- HfMgNb2SnRu6 in Pm: ML-r2SCAN absorptive part of the interband relative permittivity at 3 eV 28.3
- AlInB (aluminum indium boride) in I422, No. 97: ML-r2SCAN absorptive part of the interband relative permittivity at 3 eV 14.5
- intermetallic CuScPd in Pnma, No. 62: ML-r2SCAN absorptive part of the interband relative permittivity at 3 eV 12.7
- intermetallic La3Ni2Ga3 in C2/m, No. 12: ML-r2SCAN absorptive part of the interband relative permittivity at 3 eV 12.0
- BePd2PtB in P4/mmm: ML-r2SCAN absorptive part of the interband relative permittivity at 3 eV 12.0
- PtGe2 in Pnnm: ML-r2SCAN absorptive part of the interband relative permittivity at 3 eV 20.3
- La6V3Se2S in C2/m: ML-r2SCAN+rVV10 absorptive part of the interband relative permittivity at 3 eV 9.8
- intermetallic Rh4ZnAl3 in Pmmm, No. 47: ML-r2SCAN absorptive part of the interband relative permittivity at 3 eV 11.8
- intermetallic ScNi3Rh2 in Cmmm, No. 65: ML-r2SCAN absorptive part of the interband relative permittivity at 3 eV 15.1
- BaLa2Al10IrAu2 in P3m1: ML-r2SCAN absorptive part of the interband relative permittivity at 3 eV 15.7
- Sr3AuP4 (strontium gold phosphide) in Immm, No. 71: ML-r2SCAN absorptive part of the interband relative permittivity at 3 eV 8.1
- Sr3Rh7B2 (strontium rhodium boride) in R-3m, No. 166: ML-r2SCAN absorptive part of the interband relative permittivity at 3 eV 9.5
- intermetallic Y2MgCo9 in P4/mmm, No. 123: ML-r2SCAN absorptive part of the interband relative permittivity at 3 eV 13.4
- intermetallic TiMnIrPt in P4/nbm, No. 125: ML-r2SCAN absorptive part of the interband relative permittivity at 3 eV 24.2
- intermetallic TaCr4Zn in F-43m, No. 216: ML-r2SCAN absorptive part of the interband relative permittivity at 3 eV 20.2
- intermetallic HfAu6In in C2/m, No. 12: ML-r2SCAN absorptive part of the interband relative permittivity at 3 eV 13.7
- intermetallic Mg10Al3In3 in P-62m, No. 189: ML-r2SCAN absorptive part of the interband relative permittivity at 3 eV 6.36
- SrN2Al2 in Cmcm, No. 63: ML-r2SCAN absorptive part of the interband relative permittivity at 3 eV 3.14
- Bi3Si (bismuth silicide) in Cmcm, No. 63: ML-r2SCAN+rVV10 absorptive part of the interband relative permittivity at 3 eV 14.2
- intermetallic CaLa5Mg2In3 in P-3m1, No. 164: ML-r2SCAN absorptive part of the interband relative permittivity at 3 eV 9.4
- intermetallic La6RhZn5 in Cmmm, No. 65: ML-r2SCAN absorptive part of the interband relative permittivity at 3 eV 9.1
- ZrPd6In in P4/mmm: ML-r2SCAN absorptive part of the interband relative permittivity at 3 eV 16.6
- Ga24CuAu2S6 (gallium copper gold sulfide) in C2/m, No. 12: ML-r2SCAN absorptive part of the interband relative permittivity at 3 eV 17.5
- Ba3Mg5Cd10Sb6 (barium magnesium cadmium antimonide) in P2, No. 3: ML-r2SCAN absorptive part of the interband relative permittivity at 3 eV 18.4